ML-r2SCAN+rVV10 predicts that Zr2N2O (P63/mmc) has a mean lattice thermal conductivity with one isotope of each element at 300 K by the Boltzmann equation in r2SCAN of 16.3 W/(m K). ML-r2SCAN gives monoclinic Ca2Bi2ZnTi3O12 (C2, No. 5) a formation energy of -2.69 eV/atom. ML-r2SCAN gives Zr2NiGe2 (C2/m) a plasma frequency of 2.72 eV. ML-r2SCAN with HSE06 band edges gives HfSi2 on a diamond (110) substrate (remark: this method failed a lab check) an electron barrier of 4.24 eV. ML-r2SCAN+rVV10 predicts that I4/m Ba2CaWO6(112) on Cmc21 BaZnF4(110) (remark: this method failed a lab check) has a work of separation of 1.41 J/m². ML-r2SCAN+rVV10 predicts that amorphous Fe oxide (remark: a learned potential made the glass) has a formation energy of -1.96 eV/atom. ML-r2SCAN+rVV10 gives double-layer BeC4N2H4Br2 (remark: this method failed a lab check) a work of separation of 0.238 J/m². ML-r2SCAN predicts that the Ti_Au–Au_Ti double antisite in triclinic intermetallic Mg15TiNbAu5 (P-1, No. 2) (charge: 0) has an energy to exchange two nearby atoms of 0.88 eV. ML-r2SCAN with HSE06 band edges predicts that H_i in cubic Ti3N4 (titanium nitride) (I-43d, No. 220) (remark: further charges may be stable) has a transition level above valence band (+1/0) of 1.30 eV. ML-r2SCAN+rVV10 predicts that amorphous bismuth lanthanum hafnium oxide (La/(Bi+La+Hf) = 0.29, Hf/(Bi+La+Hf) = 0.29) (remark: a learned potential made the glass) has a formation energy of -2.77 eV/atom. ML-r2SCAN and r2SCAN+rVV10 predicts that orthorhombic Ba3BiHS2O10 (Pnma, No. 62) has an electronic permittivity of 3.30. ML-r2SCAN predicts that a-Hf-Te-O (cation ratio Hf:Te = 71:29) (remark: a learned potential made the glass) has a static dielectric constant of 17.9. ML-r2SCAN+rVV10 predicts that CsIn3Se5 (P21) has an estimated band gap of 1.77 eV. ML-r2SCAN predicts that HfIr3 on a c-BN (001) substrate has an interface energy of 3.91 J/m². ML-r2SCAN predicts that cubic intermetallic Li2AuIr (F-43m, No. 216) has a bulk modulus of 115 GPa. ML-r2SCAN+rVV10 with HSE06 band edges gives tetragonal CuInS2 (101) with an orthorhombic NdRhO3 (100) overlayer (remark: 4f levels left out) a valence offset (film less substrate) of -0.51 eV. ML-HSE06 with spin–orbit coupling predicts that HgSe/CdSe0.375Te0.625 grown on CdTe(001) (remark: this method failed a lab check) has a hole barrier from the first layer into the second of 0.21 eV. ML-r2SCAN gives I in Cu at 700 K a free energy of segregation to grain boundaries of -1.27 eV. ML-r2SCAN+rVV10 predicts that amorphous silicon germanium boron aluminum oxide (Ge/(Si+Ge+B+Al) = 0.34, B/(Si+Ge+B+Al) = 0.13, Al/(Si+Ge+B+Al) = 0.11) (remark: a learned potential made the glass) has a Young's modulus of 53 GPa. ML-r2SCAN predicts that orthorhombic K2S3B6(011) (Pnma, No. 62) has an ionization potential of 4.08 eV. ML-r2SCAN gives cubic intermetallic Ga3Cd(221) (Pm-3m, No. 221) a work function of 4.09 eV. ML-r2SCAN+rVV10 gives amorphous La63Sn31Si6 oxide (remark: a learned potential made the glass) a formation energy of -3.08 eV/atom. ML-PBEsol predicts that monoclinic CaB4Se7 (C2/c, No. 15) has a bulk modulus of 57 GPa. ML-r2SCAN with HSE06's shift gives a-AlBON (26.3 at.% Al, 17.5 at.% B, 37.1 at.% O and 19.1 at.% N) (remark: a learned potential made the glass; this method failed a lab check) an estimated Tauc gap of 5.17 eV.